# Properties predicted by machine learning for real and hypothetical materials (not calculations)

crystal	symmetry	method	formation energy per atom [eV/atom]
Cu₃Ni₈Pt₆Rh₂	P4/mmm	ML-r2SCAN meta-GGA	-0.07
EuMnV2O8	C2	ML-r2SCAN meta-GGA	-2.62
Sr₃PuV₃RuO₁₄	P2₁/c	ML-r2SCAN meta-GGA	-2.84
RaZnB₂O₅	C2	ML-r2SCAN meta-GGA	-2.58
Cd₃TeRh	P4nc	ML-r2SCAN meta-GGA	-0.21
Y₂TiO₅	P3̄	ML-r2SCAN meta-GGA	-3.70
Os₃Rh₃O₁₁	Pn3̄	ML-r2SCAN meta-GGA	-0.98
Li₂MgThS₄	I4̄2m	ML-r2SCAN meta-GGA	-1.81